Neural-network predictions.

Formula, Space group, Theory, Elastic modulus c12 [GPa]
Ge2CrIr5W2, "P4/mbm, tetragonal", ML-r2SCAN, 161
Ta3V2Si4, "P-3m1, trigonal", ML-r2SCAN, 139
MgAlGa7Te7S12, "C2/m, monoclinic", ML-r²SCAN+rVV10 and PBEsol+U, 17
Ba3Ca2Al2As4P3, "P-6c2, hexagonal", ML-r²SCAN+rVV10, 37
Re5Pt4, "I4/mmm, tetragonal", ML-r2SCAN, 185
HfNiAu, "I4mm, tetragonal", ML-r2SCAN, 159
C10F8CoN6O4S2, P-1, ML-r²SCAN+rVV10, 12
SrPtMnSi2, "I-4m2, tetragonal", ML-r2SCAN, 44
Y6RhSb2, "P-62m, hexagonal", ML-r²SCAN+rVV10, 50
La2MnPdO6, C2/m, ML-r²SCAN+U, 100
Zr2CaN, R3m, ML-r2SCAN, 44
AuZrRuGa, "P4mm, tetragonal", ML-r2SCAN, 128
HoTiCu, "P4/nmm, tetragonal", ML-r2SCAN, 57
Sc4NiMn, "P4/mmm, tetragonal", ML-r2SCAN, 29
ZrTa4Ru5, "P4/mmm, tetragonal", ML-r2SCAN, 184
CsMoF6, "R-3, rhombohedral", ML-r²SCAN+U, 8
Co2MgIr2, "P4_122, tetragonal", ML-r2SCAN, 125
Mg4OF6, P63mc, ML-r2SCAN, 84
selenium trioxide, "C2/m, monoclinic", ML-r²SCAN+rVV10, 34
In4Rh2PdAg, "R-3m, rhombohedral", ML-r2SCAN, 114
PtSb, "P2_1/m, monoclinic", ML-r2SCAN, 111
Sc2Co3IrTe4, "P-4m2, tetragonal", ML-r2SCAN, 48
Cr2NiF9, "C2, monoclinic", ML-r²SCAN+U, 15
Y3IrAg2In3, "P-62m, hexagonal", ML-r2SCAN, 63